Approximate values from a learned model for possibly hypothetical materials (not simulated directly):

formula & symmetry & theory & remark & top zone-centre optical mode [cm⁻¹] \\
\hline
triclinic Sc2GaSiP4 & P-1 & ML-r²SCANh & without LO-TO splitting & 478 \\
monoclinic scandium zirconium oxide (Sc2Zr2O7) & C2/m & ML-DFT (r2SCAN) & without LO-TO splitting & 851 \\
rhombohedral Rb3TeO3F3 & R3 & ML-DFT (r2SCAN) & without LO-TO splitting & 738 \\
cubic yttrium bismuth oxide (Y3Bi5O12) & I-43m & ML-DFT (r2SCAN) & without LO-TO splitting & 644 \\
monoclinic Sr2MgTeO6 & Pm & ML-DFT (r2SCAN) & without LO-TO splitting & 765 \\
orthorhombic lithium magnesium tin selenide (Li2MgSnSe4) & P2_12_12_1 & ML-r²SCAN+rVV10 & without LO-TO splitting & 369 \\
Sr3TeO6 & P21/c & ML-DFT (r2SCAN) & without LO-TO splitting & 714 \\
orthorhombic strontium copper oxide (SrCu10O6) & Aea2 & ML-r²SCAN+U & without LO-TO splitting & 689 \\